These calculated values have been blurred a little, so none is exact

hexagonal boron nitride, lanthanum interstitial migration, charge state +3; approximate HSE; barrier to migration along the (0 0 1) plane 0.02 eV
Y2O3 (space group Ia-3), Ni migration by the interstitial mechanism, bixbyite, charge +2, unpaired electrons: 2; approximate r²SCAN; energy barrier for three-dimensional migration 1.44 eV
rock-salt titanium carbide, diffusion of carbon-site oxygen via carbon vacancies; approximate r²SCAN; energy barrier for three-dimensional migration 3.49 eV
α-quartz SiO2 (space group P3221), C on Si's site next to interstitial H; approximate HSE; binding energy of the complex (isolated defects minus complex) for E_F at midgap 1.2 eV
o-hafnium oxide (space group Pca21, #29), substitutional scandium impurity at the hafnium site; approximate HSE (remark: the host may rearrange around Sc_Hf(+1)); transition level ε(1+/0) measured from the VBM 0.3 eV
rhombohedral lanthanum aluminate (space group R-3c, #167), complex formed by a substitutional nitrogen impurity at the oxygen site and an aluminum vacancy defect; approximate HSE; binding energy of the complex (isolated defects minus complex) for N_O[0] + v_Al[3-] → (N_O–v_Al)[3-] -0.21 eV
HfSiO4 (space group I41/amd), Ti on Hf's site next to a vacancy of O; approximate HSE (remark: some electrons of Ti_Hf–v_O(-3) may be the host's own; some electrons of v_O(-3) may be the host's own); binding energy of the complex (isolated defects minus complex) for E_F at the CBM -1.23 eV
zinc telluride, complex formed by a substitutional nitrogen impurity at the tellurium site and a substitutional phosphorus impurity at the tellurium site; approximate HSE (remark: the host may rearrange around N_Te–P_Te(+2)); transition level ε(2+/2-) measured from the VBM 0.18 eV
zinc oxide, complex formed by a substitutional magnesium impurity at the zinc site and a substitutional silicon impurity at the zinc site; approximate HSE; binding energy of the complex (isolated defects minus complex) for E_F at the CBM -0.61 eV
gallium arsenide, complex formed by antisite gallium on the arsenic sublattice and a substitutional tellurium impurity at the arsenic site; approximate HSE; binding energy of the complex (isolated defects minus complex) for Ga_As[1-] + Te_As[1+] → (Ga_As–Te_As)[0] 0.08 eV
cadmium telluride, complex formed by a substitutional phosphorus impurity at the tellurium site and a cadmium vacancy defect; approximate HSE (remark: the host may rearrange around P_Te–v_Cd(+1); P_Te–v_Cd can rearrange into a lower defect; the host may rearrange around P_Te(+1)); binding energy of the complex (isolated defects minus complex) for P_Te[1+] + v_Cd[0] → (P_Te–v_Cd)[1+] 0.88 eV
HfZrO4 (space group Pc), C on O's site next to Y on Zr's site, an ordered alloy; approximate HSE; binding energy of the complex (isolated defects minus complex) for E_F at the CBM -1.08 eV